## VB13 in C2/m
ML-DFT (r2SCAN) results
elastic constant C66: 201 GPa

## Bi3CrTe6 in Pnnm
ML-DFT (r2SCAN) results
elastic constant C66: 17 GPa

## Sc4Co9Ni6Ge in C2/m
ML-DFT (r2SCAN) results
elastic constant C66: 70 GPa

## Mg2TeSe in P-4m2
ML-DFT (r2SCAN) results
elastic constant C66: 10 GPa

## BaSr6CaMg4In7 in C2/m
ML-DFT (r2SCAN) results
elastic constant C66: 22 GPa

## MgCuGa4 in Cmcm
ML-DFT (r2SCAN) results
elastic constant C66: 25 GPa

## CoGaGe in Ima2
ML-DFT (r2SCAN) results
elastic constant C66: 71 GPa

## Rh5IrGa6 in Cmmm
ML-DFT (r2SCAN) results
elastic constant C66: 69 GPa

## BaAu in Cmcm
ML-DFT (r2SCAN) results
elastic constant C66: 15 GPa

## LaNaOTe in P4/nmm
ML-DFT (r2SCAN) results
elastic constant C66: 36 GPa

## Sr2ZnSnO in P21/m
ML-r2SCAN+rVV10 results
elastic constant C66: 34 GPa

## KNdO2 in C2/c
ML-DFT (r2SCAN) results
elastic constant C66: 46 GPa

## RuAl3 in Cmcm
ML-DFT (r2SCAN) results
elastic constant C66: 86 GPa

## Ag5TiAs in P4/mmm
ML-DFT (r2SCAN) results
elastic constant C66: 27 GPa

## K2In8Si in P4/mmm
ML-DFT (r2SCAN) results
elastic constant C66: 14 GPa

## Eu2MoO4 in Pbca
ML-r2SCAN+U results
elastic constant C66: 58 GPa

## Ba6AuZn5 in Cmmm
ML-DFT (r2SCAN) results
elastic constant C66: 13 GPa

## K5SnAs3 in Pnma
ML-r2SCAN+rVV10 results
elastic constant C66: 11 GPa

## Y2AgRu3 in Cm
ML-DFT (r2SCAN) results
elastic constant C66: 38 GPa

## Zr4MnPd in P4/mcc
ML-DFT (r2SCAN) results
elastic constant C66: 16 GPa

## YCuS2 in P212121
ML-DFT (r2SCAN) results
elastic constant C66: 39 GPa

## AlZrCo in Cmcm
ML-DFT (r2SCAN) results
elastic constant C66: 80 GPa

## Ca3Li2Bi in P4/mmm
ML-DFT (r2SCAN) results
elastic constant C66: 21 GPa

## Mo3NbB4 in Imm2
ML-DFT (r2SCAN) results
elastic constant C66: 243 GPa

## C10H16MnO9Ir in P21
ML-r2SCAN+rVV10 results
elastic constant C66: 8 GPa

## BaIn2O4 in Cmcm
ML-DFT (r2SCAN) results
elastic constant C66: 57 GPa

## Cr2NbGe2 in P4/mbm
ML-DFT (r2SCAN) results
elastic constant C66: 84 GPa

## GaH3 in Pnnm
ML-DFT (r2SCAN) results
elastic constant C66: 11 GPa

## Li2MnSnS4 in Pc
ML-DFT (r2SCAN) results
elastic constant C66: 15 GPa

## MgTi2CuNi4O10 in Cc
ML-r2SCAN+U results
elastic constant C66: 69 GPa

## C3H2Cl3N3 in P21/c
ML-r2SCAN+rVV10 results
elastic constant C66: 7 GPa

## Sc6IrAg5 in Immm
ML-DFT (r2SCAN) results
elastic constant C66: 41 GPa